Machine-learning estimates, not calculations

When a film of SnS(100) on Sr2NBr(10-14) is calculated with estimated r2SCAN+rVV10, the work of separation W_sep is 0.8 J/m².
We ran estimated r2SCAN+rVV10 on Cmcm HfSi2(001) on P4/mmm MnPt(001) and found that its work of separation W_sep is 3.45 J/m².